| compound | space group | system | method | remark | result |
|---|---|---|---|---|---|
| SbRu2SeS2 | P3m1 | - | ML-r2SCAN meta-GGA | - | predicted E_g 0.00 eV |
| Bi3 La8 Nb1 Te4 | R-3m | - | ML-r2SCAN+rVV10 | - | Drude plasma frequency 1.84 eV |
| In5 Li1 S8 | I-4 | - | ML-r2SCAN meta-GGA | - | valence-band hole effective mass 1.77 m_e |
| amorphous Zn90La10 oxynitride with 5% N | - | - | ML-HSE06 hybrid DFT | a learned potential made the glass | predicted E_g (with band tails) 3.30 eV |
| La4SbO4Cl | C2/m | - | ML-DD-r2SCANH with spin-orbit coupling | - | predicted E_g 1.63 eV |
| Fe4 O9 P2 | Cc | - | ML-r2SCAN+U | without LO-TO splitting | ω_max(Γ) 1102 cm⁻¹ |
| monolayer PtSe2 on Au(110) | - | - | ML-r2SCAN+rVV10 with HSE06 band edges | this method failed a lab check | electron injection barrier 0.79 eV |
| Cs4WS5 | P21/m | at 300 K | ML-r2SCAN meta-GGA | - | κ_lat without phonon-isotope scattering 0.36 W m⁻¹ K⁻¹ |
| Lu4 S7 U1 (001) surface | C2/m | - | an ML model of the study of adsorption in HSE06 (starting from r2SCAN+U's structures) | - | NH3 adsorption energy (HSE06) -1.28 eV |
| Mn3 Ni1 | Pmmn | - | ML-r2SCAN meta-GGA | - | formation energy from the elements -0.11 eV per atom |
| AgMg(110) on Al2O3(01−12) (corundum structure) | - | - | ML-r2SCAN+rVV10 with HSE06 band edges | - | electron injection barrier 3.39 eV |
| amorphous Ga56Nb36Co8 oxide | - | - | ML-r2SCAN with HSE06's shift | a learned potential made the glass; this method failed a lab check | predicted band gap energy by the Tauc method 4.32 eV |
| monolayer ZrS2/Bi (0001) interface | - | - | ML-r2SCAN+rVV10 with HSE06 band edges | this method failed a lab check | electron injection barrier 0.25 eV |
| monolayer ZrS2/1T-TaS2 interface | - | - | ML-r2SCAN+rVV10 | - | unrelaxed work of separation W_sep 0.25 J/m^2 |
| amorphous AsSbSe (atomic ratio As:Sb:Se = 32:20:48) | - | - | ML-r2SCAN+D3 | a learned potential made the glass | energy of formation -0.05 eV per atom |
| Al5 Cr15 Mg4 Mn6 Se40 | P3m1 | - | ML-r2SCAN, quasi-harmonic to first order | - | mean linear thermal expansion coefficient at 300 K from r2SCAN 8.5 10⁻⁶/K |